Estimates for ideal, clean interfaces

* P63/mmc Tb(0001)/R-3m RbLaS2(0001) interface: ML-r2SCAN+rVV10 (remark: this method failed a lab check: work of separation) ideal work of separation (W_sep) 0.01 J/m2
* Pmmn Cu3Sn(100)/R-3c GaF3(01-12) interface: ML-r2SCAN+rVV10 (remark: this method failed a lab check: work of separation) ideal work of separation (W_sep) 0.46 J/m2
* P63/mmc Sm(0001)/I4/mmm Pt2Si(101) interface: ML-r2SCAN+rVV10 ideal work of separation (W_sep) 3.63 J/m2
* Fm-3m VN(100)/I-4 Cu2ZnSnSe4(100) interface: ML-r2SCAN+rVV10 (remark: this method failed a lab check: work of separation) ideal work of separation (W_sep) 0.8 J/m2
* Fm-3m Pd(111) on I4/mmm HfH2(101): ML-r2SCAN+rVV10 ideal work of separation (W_sep) 3.8 J/m2
* Cmc21 WP2(010)/R-3m B(01-12) interface: ML-r2SCAN+rVV10 (remark: this method failed a lab check: work of separation) ideal work of separation (W_sep) 3.49 J/m2
* Pm-3m ScRh3(100) on Pm-3m SrTl(100): ML-r2SCAN+rVV10 ideal work of separation (W_sep) 3.47 J/m2
* Fd-3m LaPt2(100)/Fm-3m LiH(100) interface: ML-r2SCAN+rVV10 (remark: this method failed a lab check: work of separation) ideal work of separation (W_sep) 1.46 J/m2